Formula & Symmetry & Theory & Largest magnetic moment from the spin density integrated over an atomic sphere [Bohr magnetons] \\
\hline
monoclinic Sr8HfNiIr2 & C2/m & ML-DFT (r2SCAN) & 0.27 \\
CaUSi2O7 & C2 & ML-r2SCAN+U & 1.72 \\
tetragonal MnNi2Pt & I-4m2 & ML-DFT (r2SCAN) & 3.75 \\
tetragonal Ni3SnGeWS7 & P-4 & ML-r2SCAN+rVV10 & 0.85 \\
CeCo3Cu2Ni & I4/mmm & ML-DFT (r2SCAN) & 1.75 \\
orthorhombic YOsB4 & Pbam & ML-DFT (r2SCAN) & 0.26 \\
Cs2Cu2TeS & Pmmn & ML-DFT (r2SCAN) & 0.48 \\
monoclinic BaMgMn2O4 & Cm & ML-r2SCAN+U & 3.98 \\